# Estimates from a network trained on simulations for real and hypothetical materials (not calculations)

| formula | space group | case | theory | remark | result |
|---|---|---|---|---|---|
| crystalline AlMo on amorphous SiO2 | - | - | ML-r²SCAN | a learned potential made the glass | unrelaxed W_sep 1.19 J/m^2 |
| Sm₂Dy₄Ge₆Sb₃ | Pbcn | - | ML-r²SCAN | - | plasma energy ħω_p (r2SCAN) 3.02 eV |
| MoTe2 | P63/mmc | Nb on Mo's site | ML-HSE | further charges may be stable | acceptor ionization energy (−1/0) 0.17 eV |
| RbNa2PO4 | I-42m | - | ML-r²SCAN | - | effective mass of holes 6.6 m_e |
| NaVF₄ | P2₁/c | - | ML-HSE | - | predicted energy band gap 3.57 eV |
| NaSnN (0001) | R3m | from the bulk band edges | ML-HSE | - | E_vac − E_VBM 3.07 eV |
| Y₃CuSiS₇ (10-10) | P6₃ | from the bulk band edges | ML-HSE | - | E_vac − E_VBM 6.28 eV |
| zircon (ZrSiO₄) | - | Mo-for-Zr substitution, growth conditions giving the lowest defect formation energy | ML-r²SCAN with HSE06 band edges | further charges may be stable | defect formation energy at mid-gap 1.30 eV |
| double-layer SnSeS | - | - | ML-r²SCAN+rVV10 | this method failed a lab check | reversible work of separation per unit interface area 0.250 J/m^2 |
| Bi₂Hf₂O₅S₂ | I4/mmm | - | ML-r²SCAN | - | ion-clamped dielectric constant (r²SCAN) 7.18 |
| Hg₂OCl₂ | P2₁/c | - | ML-r²SCAN | - | total (electronic + ionic) dielectric constant 13.5 |
| Au₂NiAl (001) | P4mm | - | ML-r²SCAN | - | surface energy 1.03 J/m^2 |
| amorphous Hf70Co16La14 oxide | - | - | ML-r²SCAN | a learned potential made the glass | static dielectric constant 19.8 |
| NbNiAg | C2/m | - | ML-r²SCAN | - | Drude plasma frequency 4.32 eV |
| PdPtS2 | Pmmm | - | ML-r²SCAN | - | m_e* 0.60 m_e |
| Fe₃SiPt₆Rh | P6₃/mmc | - | ML-r²SCAN | - | E_f -0.35 eV/atom |
| Ca3Ge2 | R-3 | - | ML-r²SCAN | - | modulus of rigidity 26.5 GPa |
| ZnSnS (10-1) | C2/m | - | ML-r²SCAN+rVV10 | - | work function φ 4.29 eV |
| TmPtSb | F-43m | Se-for-Sb substitution | ML-HSE | further charges may be stable; 4f levels left out | (0/+1) thermodynamic transition level above the valence band edge 0.63 eV |
| AgHfGe₂O₇ | C2 | - | ML-r²SCAN | without LO-TO splitting | highest Γ-point phonon frequency 906 1/cm |
| Ca₃IrSb (130) | Cmcm | - | an ML model of the study of adsorption in HSE06 (starting from r²SCAN's structures) | - | ΔE_H* (HSE06) -0.93 eV |
| LiScGaZr₂N₅ | P3m1 | - | ML-r²SCAN | - | m_e* 0.61 m_e |
| a-Si₃₉Ir₃₅B₂₆ | - | - | ML-r²SCAN | a learned potential made the glass | density (d) 9.96 g/cm3 |
| Sc3Zr2Pd3 | Immm | - | ML-r²SCAN | - | modulus of rigidity 38.6 GPa |
| amorphous ScTaO4 on GaAs | - | - | ML-r²SCAN with hybrid band edges | a learned potential made the glass; this method failed a lab check | conduction-band offset ΔE_c (barrier for electrons) 1.59 eV |
| Cs₂HgBrCl₃ | Aea2 | - | ML-r²SCAN+U+rVV10 | - | effective mass of holes 1.64 m_e |
| GaP₀.₀₆₂₅As₀.₉₃₇₅/Ga₀.₇₅Al₀.₂₅As heterojunction, strained to GaAs (001) | - | - | ML-HSE06 + SOC | this method failed a lab check | valence band offset E_v(GaAs₀.₉₃₇₅P₀.₀₆₂₅) − E_v(Al₀.₂₅Ga₀.₇₅As) 0.13 eV |
| β-In₀.₂₅Al₀.₇₅GaO₃/β-Ga₀.₅Al₁.₅O₃ heterojunction, strained to β-Al₀.₂₅Ga₁.₇₅O₃ (−201) | - | - | an ML model of a dielectric-dependent hybrid + SOC | this method failed a lab check | valence band offset E_v(β-Al₀.₇₅In₀.₂₅GaO₃) − E_v(β-Al₁.₅Ga₀.₅O₃) 0.45 eV |
| Fe (110)–YPO₄ (100) interface | - | - | ML-r²SCAN+rVV10 with HSE06 band edges | - | n-SBH 3.46 eV |
| V(110) on SiC(11−20) (4H structure) | - | - | ML-r²SCAN+rVV10 with HSE06 band edges | - | n-SBH 1.27 eV |
| a-Si₀.₇₇La₀.₂₃O₁.₄₇N₀.₂₈ | - | - | ML-r²SCAN+rVV10 | a learned potential made the glass | formation energy relative to the pure elements -2.83 eV/atom |
| PdHfO₄ | P2/c | - | ML-HSE | - | predicted energy band gap 2.32 eV |